Surrogate-model predictions

surrogate r²SCAN+rVV10 gives the Pt(111)/Ta-terminated TaB2(0001) interface (remark: this method has passed no lab check, and failed one on pairs that react) an interfacial cleavage energy of 6.02 J/m2.

surrogate r²SCAN+rVV10 gives P-421m BaS3(001) on P-1 Ca2V2O7(100) a work of separation (WoS) of 0.69 J/m2.

surrogate r²SCAN+rVV10 gives the Sn(100) [I41/amd]/CuPN2(110) [I-42d] interface (remark: this method failed a lab check: work of separation) a work of separation (WoS) of 1.18 J/m2.

surrogate r²SCAN+rVV10 predicts that Pnma IrSi(010) on P63mc AlN(0001)A (remark: this method failed a lab check: work of separation) has a work of separation (WoS) of 2.97 J/m2.

surrogate r²SCAN+rVV10 gives the Mo3Si(111) [Pm-3n]/Th(111) [Fm-3m] interface a work of separation (WoS) of 3.78 J/m2.

surrogate r²SCAN+rVV10 gives the Ti2AlC(0001) [P63/mmc]/PtSi(100) [Pnma] interface a work of separation (WoS) of 4.45 J/m2.

surrogate r²SCAN+rVV10 gives the Cu(110) [Fm-3m]/PbO(100) [Pbcm] interface (remark: this method failed a lab check: work of separation) a work of separation (WoS) of 0.89 J/m2.

surrogate r²SCAN+rVV10 gives the GaAs(110) [F-43m]/VFeSb(100) [F-43m] interface a work of separation (WoS) of 1.57 J/m2.

surrogate r²SCAN+rVV10 predicts that the PdTe(0001) [P63/mmc]/Na(110) [Im-3m] interface has a work of separation (WoS) of 1.27 J/m2.

surrogate r²SCAN+rVV10 gives the Mo3Te4(01-12) [R-3]/TiSi2(010) [Cmcm] interface a work of separation (WoS) of 1.28 J/m2.

surrogate r²SCAN+rVV10 gives the TaGe2(0001) [P6222]/NbGe2(0001) [P6222] interface a work of separation (WoS) of 4.18 J/m2.

surrogate r²SCAN+rVV10 gives the Ir(111)/β-gallia-structured Ga2O3(100) interface (remark: this method failed a lab check: a work of adhesion's change between two substrates) an interfacial cleavage energy of 0.9 J/m2.

surrogate r²SCAN+rVV10 gives the Pm(0001) [P63/mmc]/TaIrTe4(001) [Pmn21] interface a work of separation (WoS) of 1.96 J/m2.

surrogate r²SCAN+rVV10 predicts that the Al(111) [Fm-3m]/ZnPdF6(01-12) [R-3] interface (remark: this method failed a lab check: work of separation) has a work of separation (WoS) of 4.37 J/m2.

surrogate r²SCAN+rVV10 predicts that the Cr(110)/CoSi(110) interface (remark: this method has passed no lab check, and failed one on pairs that react) has an interfacial cleavage energy of 3.72 J/m2.

surrogate r²SCAN+rVV10 gives the MgCu2(100) [Fd-3m]/ScAs(100) [Fm-3m] interface a work of separation (WoS) of 1.62 J/m2.

surrogate r²SCAN+rVV10 gives the Ba3P2O8(0001) [R-3m]/Ca2SnO4(010) [Pbam] interface a work of separation (WoS) of 0.83 J/m2.

surrogate r²SCAN+rVV10 gives the PrN(100) [Fm-3m]/LaAsTe(001) [Pnma] interface a work of separation (WoS) of 0.81 J/m2.

surrogate r²SCAN+rVV10 predicts that the SrPd5(0001) [P6/mmm]/Cr3C(010) [Pnma] interface has a work of separation (WoS) of 5.15 J/m2.

surrogate r²SCAN+rVV10 predicts that the YGe3(010) [Cmcm]/ZnTe(100) [F-43m] interface (remark: this method failed a lab check: work of separation) has a work of separation (WoS) of 1.57 J/m2.

surrogate r²SCAN+rVV10 gives Pnma TaVO5(100) on Cmcm InPO4(010) a work of separation (WoS) of 1.36 J/m2.

surrogate r²SCAN+rVV10 gives Pnma Cr3C(001) on I4/m Ti5Se4(110) a work of separation (WoS) of 2.44 J/m2.

surrogate r²SCAN+rVV10 gives the Pd(001)/HfGeO4(112) interface (remark: this method failed a lab check: a work of adhesion's change between two substrates) an interfacial cleavage energy of 1.66 J/m2.

surrogate r²SCAN+rVV10 predicts that the MgWO4(110) [P2/c]/ZnTe(110) [F-43m] interface has a work of separation (WoS) of 0.23 J/m2.